# Properties predicted by machine learning

[ML-r²SCAN on a learned potential's paths] triclinic CaGe2O5, Ca diffusion via vacancies, ion charge: 2, path: the easiest: migration barrier E_m = 3.3 eV
[ML-DFT (r2SCAN)] Nb (space group Im-3m), dilute Au solute: heat of solution with respect to the pure elemental solute = -0.7 eV
[ML-r²SCAN+D3] non-crystalline Se46Te38Ge12Si4 (remark: a learned potential made the glass): ΔE_form = 0.0 eV per atom
[ML-DFT (r2SCAN)] HfFePd2 (space group P-1): ħω_p = 3.6 eV
[an ML model of a dielectric-dependent hybrid + spin-orbit coupling] β-AlGaO3/β-(Al0.75Ga0.25)2O3 heterojunction, coherently strained to (010)-oriented β-Al0.5In0.25Ga1.25O3 (remark: this method failed a lab check): valence band offset ΔE_v (positive if lower in β-Al1.5Ga0.5O3) = 0.1 eV
[ML-DFT (r2SCAN)] amorphous SiO2/HfO2 stack with an oxide layer whose cations are 50% samarium and 50% cerium (remark: a learned potential made the glass; this method failed a lab check; the HfO2 is largely crystalline): threshold voltage shift = -0.48 V
[ML-hybrid DFT (HSE06)] Ca5Al2As6 (space group P2/m), (100) surface, from the bulk band edges: IP = 3.0 eV
[ML-DFT (r2SCAN)] face-centered cubic elemental rhodium, Sc in dilute solid solution: heat of solution with respect to the pure elemental solute = -2.4 eV